Machine-learning estimates, not calculations

1. ferroelectric orthorhombic HfO$_{2}$, Lu$_{Hf}$–La$_{Hf}$ complex: estimated HSE06 pairing energy (energy released on pairing) for Fermi energy at mid-gap -0.13 eV
2. β-Si3N4 (P63/m), Hf on Si's site next to Te on N's site: ML-HSE06 pairing energy (energy released on pairing) for neutral defects 1.58 eV
3. θ-Al$_{2}$O$_{3}$ (C2/m, no. 12), vacancy-assisted diffusion of substitutional W on Al sites, q=-2: ML-r2SCAN migration barrier 2.97 eV
4. beta-Ga$_{2}$O$_{3}$, Be$_{i}$–F$_{O}$ complex: surrogate HSE06 (remark: shallow levels aren't counted) E(3+/1+) - E$_{VBM}$ 3.56 eV
5. 3C-SiC (F-43m), Bi on C's site next to Fe on Si's site: ML-predicted HSE06 (remark: shallow levels aren't counted) E(3+/2+) - E$_{VBM}$ 0.05 eV
6. wurtzite ZnO (P63mc), Nb on Zn's site next to interstitial Cl: ML-predicted HSE06 pairing energy (energy released on pairing) for Nb$_{Zn}^{•••}$ + Cl$_{i}^{•}$ -> (Nb$_{Zn}$-Cl$_{i}$)$^{••••}$ -1.3 eV
7. zinc-blende GaAs (F-43m), Ag on Ga's site next to Hf on Ga's site: ML-HSE06 pairing energy (energy released on pairing) for neutral defects 1.5 eV
8. bixbyite Sc$_{2}$O$_{3}$ (Ia-3, no. 206), vacancy-assisted diffusion of substitutional La on Sc sites, q=-3: ML-predicted r2SCAN migration barrier 2.79 eV
9. α-GaN, Ga$_{i}$–W$_{Ga}$ complex: ML-predicted HSE06 pairing energy (energy released on pairing) for W$_{Ga}^{•}$ + Ga$_{i}^{•••}$ -> (W$_{Ga}$-Ga$_{i}$)$^{••••}$ -0.65 eV
10. TiSi2 (Fddd), N migration by the vacancy mechanism, C54, on Si's site, paired with a vacancy of Si: surrogate r2SCAN migration barrier 1.2 eV
11. diamond (C), vanadium interstitial adjacent to a N interstitial: surrogate HSE06 pairing energy (energy released on pairing) for N$_{i}^{×}$ + vanadium$_{i}^{•}$ -> (N$_{i}$-vanadium$_{i}$)$^{•}$ 4.08 eV
12. HfZrO$_{4}$ (Pc, no. 7), O$_{i}$–F$_{i}$ complex, chemically ordered alloy: ML-predicted HSE06 pairing energy (energy released on pairing) for F$_{i}$′ + O$_{i}$′′ -> (F$_{i}$-O$_{i}$)′′′ 0.48 eV
13. diamond cubic Si (Fd-3m), Pt on Si's site next to interstitial Cr: ML-HSE06 (remark: shallow levels aren't counted) E(1+/0) - E$_{VBM}$ 0.36 eV
14. ZnTe (F-43m), Si migration by the vacancy mechanism, zinc-blende, on Te's site, paired with a vacancy of Te, charge +2: ML-predicted HSE06 migration barrier 1.43 eV
15. bixbyite In$_{2}$O$_{3}$ (Ia-3, no. 206), C$_{O}$–Be$_{In}$ complex: estimated HSE06 pairing energy (energy released on pairing) for Be$_{In}$′ + C$_{O}^{••••}$ -> (Be$_{In}$-C$_{O}$)$^{•••}$ 3.05 eV
16. h-BN (P63/mmc), Cl on N's site next to S on N's site: ML-predicted HSE06 pairing energy (energy released on pairing) for Fermi energy at the valence band edge -1.78 eV